Machine-learning estimates, not calculations

Q: What does ML-r2SCAN give for migration of the tantalum interstitial in ZnSe (q=+1)?
A: The migration barrier is 1.16 eV.

Task: estimate the ML-predicted HSE06 result for a defect pair of a beryllium interstitial defect and aluminum substituting for hafnium in HfO2 (space group Pca2_1) (remark: shallow levels aren't counted).
Answer: transition level above valence band (-1/-3) 5.74 eV

Task: estimate the ML-HSE06 result for Nb on Zn's site next to Ti on Zn's site in wurtzite ZnO (space group P63mc).
Answer: binding energy (positive if they attract) (Nb_Zn(+1) + Ti_Zn(+1) → Nb_Zn–Ti_Zn(+2)) -0.35 eV

Q: What does ML-predicted HSE06 give for a defect pair of oxygen substituting for sulfur and magnesium substituting for molybdenum in 2H-MoS2?
A: The binding energy (positive if they attract) (Mg_Mo(-3) + O_S(0) → Mg_Mo–O_S(-3)) is 0.49 eV.

Task: estimate the estimated HSE06 result for migration of the molybdenum interstitial in tetragonal SnO (q=+2).
Answer: migration barrier 1.07 eV

Q: What does ML-predicted HSE06 give for a defect pair of a sodium interstitial defect and a carbon substitutional in Ge?
A: The binding energy (positive if they attract) (Fermi level at the valence band's top) is -0.13 eV.

Q: What does ML-predicted HSE06 give for a defect pair of a beryllium interstitial defect and tantalum substituting for boron in c-BN?
A: The binding energy (positive if they attract) (Ta_B(-1) + Be_i(0) → Ta_B–Be_i(-1)) is 2.07 eV.

Q: What does estimated HSE06 give for a defect pair of an iron interstitial defect and arsenic substituting for aluminum in theta-Al2O3 (space group C2/m)?
A: The binding energy (positive if they attract) (As_Al(0) + Fe_i(+1) → As_Al–Fe_i(+1)) is 0.57 eV.

Task: estimate the estimated HSE06 result for a defect pair of sodium substituting for indium and germanium substituting for zinc in InGaZnO4 (space group P2/m) (an ordered alloy) (remark: shallow levels aren't counted).
Answer: transition level above valence band (+1/0) 0.39 eV

Q: What does ML-estimated HSE06 give for a defect pair of rhenium substituting for indium and sodium substituting for indium in cubic In2O3?
A: The binding energy (positive if they attract) (Fermi level at the host's own trapped hole's level) is 1.21 eV.

Task: estimate the estimated r2SCAN result for migration of the antimony interstitial in garnet Y3Al5O12 (q=+5).
Answer: migration barrier 1.96 eV

Q: What does ML-r2SCAN give for diffusion of carbon-site strontium via carbon vacancies in diamond-cubic C (q=0)?
A: The migration barrier is 9.42 eV.

Task: estimate the estimated HSE06 result for C on O's site next to La on Hf's site in HfSiO4 (space group I41/amd) (remark: shallow levels aren't counted).
Answer: transition level above valence band (+1/0) 3.18 eV

Q: What does ML-predicted HSE06 give for a defect pair of a native silicon interstitial and chlorine substituting for carbon in 3C-SiC (remark: shallow levels aren't counted)?
A: The transition level above valence band (+1/0) is 1.97 eV.

Task: estimate the ML-predicted HSE06 result for a defect pair of a sodium interstitial defect and a silicon-site vacancy in alpha-quartz SiO2.
Answer: binding energy (positive if they attract) (between neutral defects) 5.52 eV

Q: What does surrogate HSE06 give for C on O's site next to Na on Hf's site in HfZrO4 (space group Pc) (an ordered alloy) (remark: shallow levels aren't counted)?
A: The transition level above valence band (+1/-1) is 3.56 eV.

Task: estimate the surrogate HSE06 result for a defect pair of sulfur substituting for oxygen and arsenic substituting for germanium in quartz-type GeO2 (remark: shallow levels aren't counted).
Answer: transition level above valence band (+1/-1) 4.17 eV

Q: What does ML-HSE06 give for a defect pair of a beryllium interstitial defect and boron substituting for silicon in zircon (ZrSiO4)?
A: The binding energy (positive if they attract) (B_Si(0) + Be_i(+2) → B_Si–Be_i(+2)) is 0.84 eV.

Task: estimate the ML-predicted HSE06 result for a defect pair of sodium substituting for silicon and hafnium substituting for silicon in beta-Si3N4 (space group P6_3/m).
Answer: binding energy (positive if they attract) (Hf_Si(0) + Na_Si(-1) → Hf_Si–Na_Si(-1)) 0.7 eV

Q: What does surrogate HSE06 give for a defect pair of phosphorus substituting for magnesium and chlorine substituting for oxygen in MgO (remark: shallow levels aren't counted)?
A: The transition level below conduction band (0/-1) is 0.79 eV.

Q: What does ML-HSE06 give for Sb on Ti's site next to Y on Ti's site in anatase TiO2 (space group I41/amd)?
A: The binding energy (positive if they attract) (Sb_Ti(+1) + Y_Ti(0) → Sb_Ti–Y_Ti(+1)) is 0 eV.

Q: What does ML-HSE06 give for a defect pair of a lithium interstitial defect and a copper interstitial defect in fluorite CaF2 (remark: shallow levels aren't counted)?
A: The transition level above valence band (+2/0) is 7.16 eV.

Task: estimate the surrogate HSE06 result for a defect pair of a sodium interstitial defect and rhenium substituting for zinc in zincblende ZnS (remark: shallow levels aren't counted).
Answer: transition level below conduction band (+2/+1) 1.55 eV

Task: estimate the ML-estimated HSE06 result for a defect pair of a native nitrogen interstitial and lutetium substituting for gallium in GaN.
Answer: binding energy (positive if they attract) (Fermi level at the conduction band's bottom) 0.59 eV

Task: estimate the ML-HSE06 result for a defect pair of a native titanium interstitial and carbon substituting for oxygen in tetragonal SrTiO3 (remark: shallow levels aren't counted).
Answer: transition level above valence band (+1/0) 3.19 eV

Q: What does estimated HSE06 give for a defect pair of a lithium interstitial defect and zirconium substituting for gallium in monoclinic Ga2O3?
A: The binding energy (positive if they attract) (Fermi level at mid-gap) is -0.39 eV.

Q: What does ML-r2SCAN give for diffusion of beryllium-site phosphorus via beryllium vacancies in wurtzite BeO (q=-1)?
A: The migration barrier is 2.54 eV.

Q: What does ML-r2SCAN give for In migration by the interstitial mechanism in LaAlO3 (space group R-3c) (rhombohedral, charge +3)?
A: The migration barrier is 1.29 eV.

Task: estimate the estimated HSE06 result for Ga on W's site next to interstitial N in 2H-WS2 (space group P63/mmc).
Answer: binding energy (positive if they attract) (Ga_W(-1) + N_i(0) → Ga_W–N_i(-1)) 1.17 eV

Task: estimate the ML-estimated HSE06 result for Ag on Si's site next to I on O's site in Si2N2O (space group Cmc21) (remark: shallow levels aren't counted).
Answer: transition level above valence band (-1/-2) 3.26 eV

Q: What does surrogate HSE06 give for a defect pair of titanium substituting for aluminum and cadmium substituting for aluminum in AlN?
A: The binding energy (positive if they attract) (Cd_Al(-1) + Ti_Al(-1) → Cd_Al–Ti_Al(-2)) is -0.46 eV.

Task: estimate the surrogate r2SCAN result for diffusion of gallium-site tin via gallium vacancies in GaSb (q=0).
Answer: migration barrier 1.68 eV